ML-r2SCAN meta-GGA gives 39.7Al<sub>2</sub>O<sub>3</sub>-25Sc<sub>2</sub>O<sub>3</sub>-27.6SiO<sub>2</sub>-7.8B<sub>2</sub>O<sub>3</sub> glass (mol%) (remark: a learned potential made the glass) a predicted gap with tail states of 4.2 eV.

ML-RPBE gives the (100) face of Ba<sub>6</sub>Y<sub>6</sub>Np<sub>3</sub>Ir<sub>3</sub>Au<sub>16</sub> (space group C2/m) an adsorption energy of CH3 by RPBE of 0.6 eV.

ML-HSE06 + SOC gives the In<sub>0.3125</sub>Ga<sub>0.6875</sub>As<sub>0.3125</sub>Sb<sub>0.6875</sub>/AlAsSb (87.5% Sb) interface on GaSb(110) (remark: this method failed a lab check) an electron barrier from the first layer into the second of 0.9 eV.

ML-r2SCAN+rVV10 predicts that 72.8Al<sub>2</sub>O<sub>3</sub>-24.6SiO<sub>2</sub>-2.6Ta<sub>2</sub>O<sub>5</sub> glass (mol%) (remark: a learned potential made the glass) has a density of 3.3 g/cm³.

ML-HSE06 hybrid DFT gives BaYBiSb (space group Pnma) a predicted band gap of 0.0 eV.

ML-r2SCAN with HSE06 band edges gives a selenium antisite on the germanium site in Cd<sub>2</sub>GeSe<sub>4</sub> (space group Pnma) (remark: further charges may be stable) a transition level above valence band (+1/0) of 0.5 eV.

ML-r2SCAN meta-GGA gives SrLiInS3 (space group P21/m) a shear modulus of 28 GPa.

ML-r2SCAN+rVV10 predicts that amorphous Ge39As30S31 (remark: a learned potential made the glass) has a density of 4.2 g/cm³.

ML-r2SCAN meta-GGA gives the (101) face of ScTeAsN (space group P4/nmm) a work function of 4.6 eV.

ML-r2SCAN meta-GGA gives the (110) surface of Rb2BeSiS4 (space group I-42m) a surface energy of 0.3 J/m².

ML-r2SCAN+rVV10 gives MoSbSF<sub>9</sub> (space group P2<sub>1</sub>/c) (remark: without LO-TO splitting) a highest zone-center phonon of 830 cm⁻¹.

ML-r2SCAN meta-GGA gives the (0001) face of Ni<sub>5</sub>Ge<sub>4</sub> (space group P-3m1) a work function of 4.9 eV.

ML-HSE06 hybrid DFT gives BaRh<sub>2</sub>SbAs (space group P2<sub>1</sub>/m) a predicted band gap of 0.0 eV.

ML-r2SCAN meta-GGA gives La<sub>3</sub>NaO<sub>6</sub> (space group Ibca) a hole mass of 4 m_e.

ML-r2SCAN+U and HSE06 predicts that K3Cr(OH)6 (space group R-3c) has an electronic permittivity of 2.5.

ML-r2SCAN meta-GGA predicts that LaY<sub>3</sub>Ge<sub>3</sub>As<sub>2</sub>Pb<sub>4</sub>O<sub>21</sub> (space group I4<sub>1</sub>/a) has a formation energy of -2.3 eV per atom.

ML-r2SCAN meta-GGA gives YSi deposited on c-BN(110) an interface energy of 2.8 J/m².

ML-r2SCAN+rVV10 predicts that the (010) face of Al<sub>2</sub>Te<sub>2</sub>S (space group Imm2) (from the bulk band edges) has an ionization energy of 6.3 eV.

ML-r2SCAN+rVV10 gives a neutral vacant sulfur site in YSnBAuS<sub>4</sub> (space group Pnma) (S-rich growth conditions) a formation energy of 2.3 eV.

ML-HSE06 + SOC predicts that the InGaAs (43.75% In)/InAsP (81.25% P) interface on GaAs(001) (remark: this method failed a lab check) has an electron barrier from the first layer into the second of 0.1 eV.

ML-r2SCAN+rVV10 predicts that amorphous Bi39Al35Hf26 oxide (remark: a learned potential made the glass) has a formation energy of -2.7 eV/atom.

ML-r2SCAN meta-GGA gives ZrO<sub>2</sub> with a largely disordered Ag<sub>3</sub>Ru overlayer (remark: a learned potential made the glass) a unrelaxed work of separation of 1.0 J/m².

ML-r2SCAN+rVV10 gives C<sub>16</sub>H<sub>20</sub>Gd<sub>2</sub>O<sub>20</sub>Se<sub>2</sub> (space group Pca2<sub>1</sub>) a bulk modulus of 28 GPa.

ML-r2SCAN+rVV10 predicts that the Bi(0001)–monolayer HfS<sub>2</sub> interface has a unrelaxed work of separation of 0.3 J/m².

ML-r2SCAN meta-GGA gives Ba<sub>3</sub>Zn<sub>14</sub>Cd<sub>7</sub>O<sub>24</sub> (space group Cm) a mean linear thermal expansion at 300 K of 6 ppm/K.

ML-r2SCAN meta-GGA predicts that ZnRu<sub>5</sub>Al<sub>6</sub> (space group P6<sub>3</sub>/m) has a plasma frequency of 3.4 eV.

ML-r2SCAN meta-GGA predicts that Ba<sub>3</sub>Ta<sub>2</sub>O<sub>8</sub> (space group C2/c) has a bulk modulus of 73 GPa.

ML-r2SCAN+rVV10 predicts that Ti(0001) on MoB(110) (α-MoB structure) (remark: this method failed a lab check) has a work of separation of 5.0 J/m².

ML-HSE06 hybrid DFT predicts that manganese at the zinc position in Ba<sub>2</sub>ZnSi<sub>2</sub>O<sub>7</sub> (space group C2/c) (remark: further charges may be stable) has a transition level above valence band (+1/0) of 1.7 eV.

ML-r2SCAN meta-GGA predicts that Yb<sub>3</sub>Si<sub>5</sub> deposited on AlAs(001) has an interface energy of 0.2 J/m².

ML-r2SCAN+rVV10 predicts that Rh(001) on Si-ended Ti3SiC2(0001) (312 MAX structure) (remark: this method failed a lab check) has a work of separation of 5.4 J/m².

ML-HSE06 hybrid DFT gives K<sub>3</sub>Ga<sub>3</sub>Si<sub>3</sub>Sn<sub>15</sub>Ge<sub>23</sub> (space group P2<sub>1</sub>) a predicted band gap of 0.6 eV.